Lu$_2$Se$_2$S (Pca2$_1$), sulfur vacancy (V$_\text{S}$), in the growth that favours it most; ML-r2SCAN+rVV10 with HSE06 band edges (remark: further charges may be stable); formation energy with the Fermi level at midgap: 1.14 eV
Cs2PdSi5Se4S8 (I4/mcm), Cl on S's site; an ML model of the study of a defect (r2SCAN, against HSE06's band edges) (remark: further charges may be stable); defect formation energy (DFE) with E$_F$ at the center of the band gap, under defect-favoring growth conditions: 1.49 eV
Ba$_3$(BO$_3$)As (P6$_3$/mmc), substitutional iodine on the oxygen site (I$_\text{O}$), in the growth that favours it most; ML-r2SCAN with HSE06 band edges (remark: further charges may be stable); formation energy with the Fermi level at midgap: 2.98 eV
RaPbF$_6$ (R$\bar{3}$), substitutional niobium on the lead site (Nb$_\text{Pb}$), in the growth that favours it most; ML-r2SCAN with HSE06 band edges (remark: further charges may be stable); formation energy with the Fermi level at midgap: -0.20 eV
barium monotelluride (Fm$\bar{3}$m), substitutional lanthanum on the barium site (La$_\text{Ba}$), in the growth that favours it most; ML-r2SCAN+rVV10 with HSE06 band edges (remark: further charges may be stable); formation energy with the Fermi level at midgap: -0.78 eV
P2O5 (Pnma), interstitial Mn, in the growth that favours it most; ML-r2SCAN+rVV10 with HSE06 band edges (remark: further charges may be stable); formation energy with the Fermi level at midgap: 2.33 eV
Na2SnTeS2 (C2221), Sn vacancy, in the growth that favours it most; ML-r2SCAN+rVV10 with HSE06 band edges (remark: further charges may be stable); formation energy with the Fermi level at midgap: 1.80 eV
calcium monosulfide (Fm$\bar{3}$m), substitutional lithium on the calcium site (Li$_\text{Ca}$), in the growth that favours it most; ML-r2SCAN+rVV10 with HSE06 band edges (remark: further charges may be stable); formation energy with the Fermi level at midgap: 0.15 eV